Approximate values: calculated results with some random noise added.

[approximate hybrid DFT (HSE06)] The energy of the impurity replacing Sb in the third atomic layer of GaSb with respect to the main interface site for interfacial Sb-site Bi in the InAs/GaSb(001) heterostructure (areal density 1.33 × 10¹⁴ cm⁻²) is about 0.06 eV.
For interfacial As-site Se in the Al₀.₂₅Ga₀.₇₅As/GaAs(001) heterostructure (areal density 1.56 × 10¹⁴ cm⁻²), the E_rel (As site, GaAs interior, main interface site = 0) at the approximate hybrid DFT (HSE06) level of theory is 0.1 eV.
This section concerns the GaP/Si(001) heterojunction with Cu incorporated interstitially at the interface (areal density 1.69 × 10¹⁴ cm⁻²), whose energy change on moving from the main interface site to an interstitial site in the interior of GaP in approximate DFT (r2SCAN) is 0.78 eV.
The short answer is that the approximate DFT (r2SCAN) energy for N-site substitution in the second GaN atomic layer with respect to the main interfacial site for interfacial N-site O in the AlN/GaN(0001) heterostructure (areal density 2.85 × 10¹⁴ cm⁻²) is about 0.1 eV.
The entry for interfacial N-site Bi in the AlN/GaN(0001) heterostructure (areal density 2.85 × 10¹⁴ cm⁻²) records the approximate hybrid DFT (HSE06) energy for N-site substitution in the second GaN atomic layer with respect to the main interfacial site as 0.02 eV.
Approximate DFT (r2SCAN) | interfacial As-site O in the In₀.₅Al₀.₅As/In₀.₅Ga₀.₅As(001) heterostructure (areal density 1.44 × 10¹⁴ cm⁻²) | energy for As-site substitution in the second In₀.₅Al₀.₅As atomic layer with respect to the main interfacial site | -0.02 eV
The approximate hybrid DFT (HSE06) value of the E_rel (As site, In₀.₅Al₀.₅As interior, main interface site = 0) for interfacial As-site Sb in the In₀.₅Al₀.₅As/In₀.₅Ga₀.₅As(001) heterostructure (areal density 1.44 × 10¹⁴ cm⁻²) is about 0.1 eV.
For the energy change on moving from the main interface site to an interstitial site in the interface for Cl as an interstitial at the interface of GaAs on Ge(001) (1.55×10¹⁴ per cm²) (remark: another sort of site lies lower), the approximate hybrid DFT (HSE06) value is about 0.0 eV.
In approximate DFT (r2SCAN), the E_rel (Ga site, GaN interior, main interface site = 0) associated with Al- or Ga-site Sc at the Al₀.₂₅Ga₀.₇₅N-on-GaN(0001) interface (areal density 2.85 × 10¹⁴ cm⁻²) is about 0.09 eV.
The predicted solute energy relative to the main interface site (Si site, third atomic layer on the Si side) for Bi_Ge or Bi_Si at the Si₀.₇₅Ge₀.₂₅/Si(110) interface (areal density 1.19 × 10¹⁴ cm⁻²) (remark: the alloy is an ordered stand-in), using approximate DFT (r2SCAN), is -0.01 eV.
For boron occupying Ge or Si lattice sites at the interface of germanium on (001)-oriented silicon (areal density 1.69 × 10¹⁴ cm⁻²), the solute energy relative to the main interface site (Si site, third atomic layer on the Si side) at the approximate DFT (r2SCAN) level of theory is about 0.18 eV.
The energy for Ge-site substitution in the second Si₀.₇₅Ge₀.₂₅ atomic layer with respect to the main interfacial site obtained with approximate DFT (r2SCAN) for Mg_Ge or Mg_Si at the Si₀.₇₅Ge₀.₂₅/Si(001) interface (areal density 1.69 × 10¹⁴ cm⁻²) (remark: the alloy is an ordered stand-in) is 0.0 eV.
